ML-r2SCAN meta-GGA predicts that crystalline PtRu on top of a-ZrO2 (remark: a learned potential made the glass; this method failed a lab check) has a Φm,eff of 4.92 eV.
ML-r2SCAN meta-GGA gives F in Ta at 900 K a GB segregation free energy of -1.36 eV.
ML-r2SCAN meta-GGA predicts that HfZrSi4C2O16 [P1] has an electron effective mass m* of 11.9 mₑ.
ML-G0W0 with spin-orbit coupling gives BaCrHfO6 [P-42_1m, #113] a predicted bandgap energy of 3.68 eV.
ML-r2SCAN meta-GGA gives Na(Sb2H5O2N)(NO3) [Cc, #9] (remark: without LO-TO splitting) a highest-frequency Γ mode without LO–TO splitting of 3775 cm^-1.
an ML model of a learned potential gives Sc23.8Al18.7O45.5N12.1 glass a mass density ρm of 3.53 g/cm3.
ML-DD-RSH-CAM predicts that a silicon-for-phosphorus substitution in CdP4 [P2_1/c, #14] (remark: further charges may be stable) has a charge-state transition level (0/−) referenced to the VBM of 0.00 eV.
ML-r2SCAN with hybrid band edges predicts that a-Si0.7Zr0.3O2 on monolayer MoTe2 (remark: a learned potential made the glass; this method failed a lab check) has an electron injection barrier of 1.92 eV.